Ca4Cd6I15Br5 (P4)
functional: ML-HSE06
estimated bandgap energy: 3.1 eV

Rh3Pd on amorphous ZrO2
functional: ML-r2SCAN
remark: a learned potential made the glass; this method failed a lab check
Φm,eff: 4.8 eV

amorphous Ti60Mg40 oxide
functional: ML-r2SCAN
remark: a learned potential made the glass
ΔE_form: -2.9 eV per atom

BaMoO3F2 (P21/m), barium–molybdenum anti-site defect pair, charge: 0
functional: ML-r2SCAN
defect formation energy E_form of a closely spaced antisite pair: 6.5 eV

Rh(111) deposited on SrF2(110) (fluorite structure)
functional: ML-r²SCAN+rVV10 with HSE06 band edges
electron barrier height: 4.4 eV

amorphous Ga0.7Bi0.3O1.29P0.14 on GaN
functional: ML-r²SCAN with hybrid band edges
remark: a learned potential made the glass; this method failed a lab check
CBO (Ga0.7Bi0.3O1.29P0.14 relative to GaN): 0.8 eV

Mg8Ag2Sn (P-1)
functional: ML-r2SCAN
formation enthalpy: -0.1 eV per atom

NpHfBiO6 (Pc), (010) surface
functional: ML-r2SCAN
E_surf: 0.9 J m-2

MgZnBe2Te4(001) surface (P21), from the bulk band edges
functional: ML-r²SCAN+rVV10
ionization energy: 5.6 eV

amorphous Ca0.6La0.4O1.2 on GaN
functional: ML-r²SCAN with hybrid band edges
remark: a learned potential made the glass; this method failed a lab check
CBO (Ca0.6La0.4O1.2 relative to GaN): 1.3 eV

Na3Li(B2O4)2 (P1)
functional: ML-r2SCAN
bulk modulus B0: 57 GPa

La3Cu11(123) surface (Immm)
functional: ML-r2SCAN
E_surf: 1.1 J m-2

CaSn2F9 (P1)
functional: ML-HSE06
estimated bandgap energy: 4.7 eV

interface of InxGa1−xP (x = 0.25) with InAs1−xPx (x = 0.0625), strained to GaP (001)
functional: ML-HSE06+SOC
remark: this method failed a lab check
ΔEc (InAs0.9375P0.0625 relative to In0.25Ga0.75P): -0.9 eV

Pt2Sn2TeS (P21)
functional: ML-r²SCAN+rVV10
estimated bandgap energy: 0.2 eV

TiCo2Rh (P4/mmm)
functional: ML-PBEsol+SOC
intrinsic resistivity at 300 K: 17 μΩ·cm